Estimates for ideal, clean interfaces

## cubic PtSn2(110)/cubic perovskite KMgH3(110) junction
surrogate r2SCAN+rVV10 results
remark: this method failed a lab check: work of separation
ideal work of separation: 0.73 J m-2

## tetragonal Sn(110)/cubic ZrIr3(111) junction
surrogate r2SCAN+rVV10 results
ideal work of separation: 3.21 J m-2